Predictions of a model fitted to DFT for possibly hypothetical materials (not simulated directly)

crystal & method & remark & interface separation energy [J/m2] \\
\hline
I4/mcm TiSb2(112) on P-31m InSiTe3(0001) & ML-r2SCAN+rVV10 & this method failed a lab check & 0.5 \\
cubic LaS(100) covered by cubic BaMoO$_{3}$(100) & ML-r2SCAN+rVV10 & this method failed a lab check & 1.9 \\
rhombohedral BaTiO$_{3}$(11$\bar{2}$0) covered by cubic TbHg(100) & ML-r2SCAN+rVV10 & this method failed a lab check & 2.7 \\
Pm-3m LaMg(100) on Cmc21 Mg2PN3(100) & ML-r2SCAN+rVV10 & this method failed a lab check & 1.5 \\
tetragonal Tb$_{2}$O$_{2}$Te(101) covered by cubic TiN(100) & ML-r2SCAN+rVV10 & this method failed a lab check & 0.9 \\
Im-3m Na(100) on P42/nmc ZrO2(100) & ML-r2SCAN+rVV10 & this method failed a lab check & 0.8 \\
Al$_{2}$TiPo$_{5}$(010) [Cmcm] covered by rhombohedral NiS(02$\bar{2}$1) & ML-r2SCAN+rVV10 & this method failed a lab check & 0.5 \\
Cmc21 Bi2SiO5(100) on C2/c MgGeO3(110) & ML-r2SCAN+rVV10 & this method failed a lab check & 1.4 \\